These calculated values have been blurred a little, so none is exact

WS2 (P63/mmc), Co migration by the interstitial mechanism, bulk 2H, charge 0, unpaired electrons: 1 by approximate r²SCAN => migration barrier (within the (0 0 1) plane) 1.04 eV
Si3N4 (P63/m), Ar migration by the interstitial mechanism, β-phase, charge 0 by approximate r²SCAN => migration barrier (along [0 0 1]) 0.46 eV
BeO (beryllia) (P6_3mc), migration of the gold interstitial, wurtzite, +1 charge state by approximate r²SCAN => migration barrier (within the (0 0 1) plane) 1.79 eV
SiC (carborundum) (F-43m), vacancy-mediated tellurium diffusion on the silicon sublattice, 3C, +1 charge state, unpaired electrons: 1 by approximate r²SCAN => migration barrier (in all three dimensions) 6.05 eV
GaN (gallium(III) nitride) (P6_3mc), vacancy-mediated beryllium diffusion on the gallium sublattice, wurtzite, -4 charge state by approximate r²SCAN (remark: The guest and the vacancy have formal charges of one sign, so they may repel, and be kept together only by the definition) => migration barrier (within the (0 0 1) plane) 1.9 eV
C (carbon) (Fd-3m), migration of the titanium interstitial, diamond-cubic, neutral by approximate HSE06 => migration barrier (in all three dimensions) 1.68 eV
Al2O3 (aluminium oxide) (C2/m), migration of the bromine interstitial, θ-phase, -1 charge state by approximate r²SCAN (remark: In r2SCAN a form with the displaced host atom further from the guest, or the host further rearranged, lies up to 0.5 eV below the lowest compact form) => migration barrier (along [0 1 0]) 1.17 eV
LiTaO3 (lithium metatantalate) (R3c), migration of the bromine interstitial, rhombohedral, +1 charge state by approximate HSE06 => migration barrier (along [1 2 -1]) 1.8 eV
ordered Hf0.5Zr0.5O2 (Pc), migration of the chromium interstitial, ordered ferroelectric, neutral, unpaired electrons: 2 by approximate HSE06 (remark: If the spin changes on the way, to 4 unpaired electrons, the barrier in r2SCAN could be as low as 1.94 eV; If the spin changes on the way, to 4 unpaired electrons, the barrier in HSE06 could be as low as 1.79 eV) => migration barrier (along [1 0 0]) 2.07 eV
SrTiO3 (strontium titanium oxide) (I4/mcm), migration of the ruthenium interstitial, tetragonal, +4 charge state, unpaired electrons: 2 by approximate r²SCAN (remark: The search reached its limit of time before it had tried every likely hop, so a lower path is likelier than usual; The test that the top is a first-order saddle didn't settle) => migration barrier (in all three dimensions) 0.59 eV
BN (boron nitride) (P6_3/mmc), migration of the zirconium interstitial, hexagonal, +2 charge state, unpaired electrons: 2 by approximate r²SCAN => migration barrier (within the (0 0 1) plane) 0.94 eV
In2O3 (indium sesquioxide) (Ia-3), migration of the cobalt interstitial, bixbyite, +2 charge state, unpaired electrons: 3 by approximate r²SCAN => migration barrier (in all three dimensions) 0.75 eV
GaSb (gallium(III) antimonide) (F-43m), migration of the nitrogen interstitial, zinc-blende, neutral, unpaired electrons: 1 by approximate r²SCAN (remark: The search reached its limit of time before it had tried every likely hop, so a lower path is likelier than usual; The final single points moved r2SCAN's barrier by +0.23 eV, so it depends on the k-points, or on which electronic state a run finds) => migration barrier (in all three dimensions) 0.6 eV
HfO2 (hafnium dioxide) (Pca2_1), migration of the hydrogen interstitial, polar orthorhombic, +1 charge state by approximate HSE06 => migration barrier (along [0 0 1]) 0.86 eV
Mo (molybdenum) (Im-3m), vacancy-mediated copper diffusion on the molybdenum sublattice, bcc by approximate r²SCAN => migration barrier (in all three dimensions) 1.83 eV
ZnSe (zinc(II) selenide) (F-43m), migration of the tin interstitial, zinc-blende, neutral by approximate HSE06 => migration barrier (in all three dimensions) 0.71 eV
InGaZnO4 (P2/m), N migration by the interstitial mechanism, ordered crystalline, charge -1 by approximate HSE06 => migration barrier (along [0 1 0]) 2.06 eV
AlN (aluminium nitride) (P6_3mc), vacancy-mediated silicon diffusion on the aluminum sublattice, wurtzite, -2 charge state by approximate r²SCAN => migration barrier (within the (0 0 1) plane) 3.74 eV
MgO (magnesia) (Fm-3m), migration of the argon interstitial, rock-salt, neutral by approximate HSE06 => migration barrier (in all three dimensions) 0.59 eV
CaF2 (calcium difluoride) (Fm-3m), migration of the gold interstitial, fluorite-type, +1 charge state by approximate HSE06 => migration barrier (in all three dimensions) 0.55 eV
Cu (copper) (Fm-3m), vacancy-mediated zinc diffusion on the copper sublattice, fcc by approximate r²SCAN => migration barrier (in all three dimensions) 0.44 eV
SiO2 (P3221), Ge migration by the interstitial mechanism, α-quartz, charge 0 by approximate r²SCAN (remark: r2SCAN's barrier changed by +0.38 eV from the smaller supercell to the larger, so it may not be converged in the cell's size; The lowest form's or the saddle's largest moves, in the smaller cell and then in HSE06, add up to over 0.8 Å, so HSE06's value is less sure) => migration barrier (along [0 0 1]) 1.57 eV
SnO2 (P42/mnm), Ag migration by the interstitial mechanism, rutile, charge +2, unpaired electrons: 1 by approximate HSE06 => migration barrier (along [0 0 1]) 0.1 eV
YF3 (Pnma), Ge migration by the interstitial mechanism, orthorhombic, charge +4 by approximate r²SCAN => migration barrier (along [0 1 0]) 2.25 eV
Y2O3 (Ia-3), C migration by the vacancy mechanism, bixbyite, on O's site, paired with a vacancy of O, charge -2 by approximate HSE06 (remark: At the highest saddle the closed shell isn't the lowest electronic state) => migration barrier (in all three dimensions) 2.44 eV
ZrO2 (zirconium oxide) (P2_1/c), migration of the ruthenium interstitial, monoclinic, +4 charge state, unpaired electrons: 2 by approximate r²SCAN => migration barrier (along [1 0 1]) 2.73 eV
ZnS (zinc(II) sulfide) (F-43m), migration of the vanadium interstitial, zinc-blende, +2 charge state, unpaired electrons: 3 by approximate HSE06 (remark: By the program's test, r2SCAN's top is a crossing of two electronic states, and not a smooth saddle) => migration barrier (in all three dimensions) 1.84 eV
TiO2 (titania) (P4_2/mnm), vacancy-mediated tin diffusion on the titanium sublattice, rutile, -4 charge state by approximate r²SCAN => migration barrier (along [0 0 1]) 2.49 eV
ordered Si0.5Ge0.5 (F-43m), migration of the vanadium interstitial, ordered zinc-blende, +2 charge state, unpaired electrons: 3 by approximate r²SCAN => migration barrier (in all three dimensions) 1.48 eV
Ga2O3 (C2/m), Sn migration by the interstitial mechanism, β-phase, charge +2 by approximate HSE06 => migration barrier (along [0 1 0]) 1.43 eV
BAs (boron monoarsenide) (F-43m), migration of the argon interstitial, zinc-blende, neutral by approximate r²SCAN => migration barrier (in all three dimensions) 2.14 eV
WSe2 (tungsten(IV) selenide) (P6_3/mmc), migration of the titanium interstitial, bulk 2H, +2 charge state, unpaired electrons: 2 by approximate r²SCAN (remark: r2SCAN's barrier changed by -0.13 eV from the smaller supercell to the larger, so it may not be converged in the cell's size) => migration barrier (within the (0 0 1) plane) 0.69 eV